# Machine-learning estimates for possibly hypothetical materials (not first-principles results)

[ML-DFT (r2SCAN)] film of Sc3Zn on a-HfO2 (remark: a learned potential made the glass; this method failed a lab check): effective work function = 3.35 eV
[ML-DFT (r2SCAN)] film of crystalline ReW on a-HfSiO4 (remark: a learned potential made the glass; this method failed a lab check): effective work function = 4.57 eV
[ML-DFT (r2SCAN)] film of crystalline Pd3Ag on a-Al2O3 (remark: a learned potential made the glass; this method failed a lab check): effective work function = 5.15 eV
[ML-DFT (r2SCAN)] film of largely disordered Hf3V on a-HfSiO4, with 2 interfacial O atoms per nm² (remark: a learned potential made the glass; this method failed a lab check): effective work function = 3.89 eV
[ML-DFT (r2SCAN)] film of Ti3Pb on a-ZrO2 (remark: a learned potential made the glass; this method failed a lab check): effective work function = 3.79 eV
[ML-DFT (r2SCAN)] PtY on amorphous ZrO2 (remark: a learned potential made the glass; this method failed a lab check): effective work function = 3.61 eV
[ML-DFT (r2SCAN)] film of largely disordered MoV on a-HfO2, with 2 interfacial O atoms per nm² (remark: a learned potential made the glass; this method failed a lab check): effective work function = 3.95 eV
[ML-DFT (r2SCAN)] film of InPd on a-ZrO2 (remark: a learned potential made the glass; this method failed a lab check): effective work function = 4.14 eV